Estimates for ideal, clean interfaces

{"compound": "Mo(110) (Im3̄m)/YB₂(112̄0) (P6/mmm)", "method": "ML-r²SCAN+rVV10", "work of separation [J/m²]": 3.72}
{"compound": "P63/m Nb3Se4(10-10) on Cmcm LaRh(010)", "method": "ML-r²SCAN+rVV10", "work of separation [J/m²]": 1.27}
{"compound": "NbB₂(101̄1) (P6/mmm)/Mg₃Sb₂(0001) (P3̄m1)", "method": "ML-r²SCAN+rVV10", "remark": "this method failed a lab check: work of separation", "work of separation [J/m²]": 1.41}
{"compound": "HgIn(011̄2) (R3̄m)/Rb₂Se(111) (Fm3̄m)", "method": "ML-r²SCAN+rVV10", "remark": "this method failed a lab check: work of separation", "work of separation [J/m²]": 0.5}
{"compound": "HfSi(210) (Pnma)/MgTiO₃(011̄2) (R3̄)", "method": "ML-r²SCAN+rVV10", "remark": "this method failed a lab check: work of separation", "work of separation [J/m²]": 1.81}
{"compound": "MgCu₂(100) (Fd3̄m)/ScSi(010) (Cmcm)", "method": "ML-r²SCAN+rVV10", "work of separation [J/m²]": 2.16}
{"compound": "TiAl₃(001) (I4/mmm)/Th(100) (Fm3̄m)", "method": "ML-r²SCAN+rVV10", "work of separation [J/m²]": 2.58}
{"compound": "P63/mmc TaS2(0001) on P-6m2 ZrTe(10-10)", "method": "ML-r²SCAN+rVV10", "work of separation [J/m²]": 0.36}
{"compound": "Al(001) on Al-ended Nb2AlC(0001) (211 MAX structure)", "method": "ML-r²SCAN+rVV10", "remark": "this method has passed no lab check, and failed one on pairs that react", "work of separation [J/m²]": 2.55}
{"compound": "Ge(100) (Fd3̄m)/MgS(100) (Fm3̄m)", "method": "ML-r²SCAN+rVV10", "work of separation [J/m²]": 0.51}
{"compound": "KHoS₂(101̄4) (R3̄m)/AgAlO₂(101̄0) (P6₃/mmc)", "method": "ML-r²SCAN+rVV10", "work of separation [J/m²]": 0.77}
{"compound": "YSi₂(101̄1) (P6/mmm)/RuB₂(110) (Pmmn)", "method": "ML-r²SCAN+rVV10", "work of separation [J/m²]": 2.43}
{"compound": "TiRe(100) (Pm3̄m)/Ta₄N₅(100) (I4/m)", "method": "ML-r²SCAN+rVV10", "work of separation [J/m²]": 4.55}
{"compound": "KTaO₃(110) (Pm3̄m)/FeP₂(010) (Pnnm)", "method": "ML-r²SCAN+rVV10", "work of separation [J/m²]": 0.88}
{"compound": "CaMg₂As₂(0001) (P3̄m1)/Sm₂O₂S(0001) (P3̄m1)", "method": "ML-r²SCAN+rVV10", "work of separation [J/m²]": 0.91}
{"compound": "Li(110) (Im3̄m)/Ag₃Sn(100) (Pmmn)", "method": "ML-r²SCAN+rVV10", "work of separation [J/m²]": 1.62}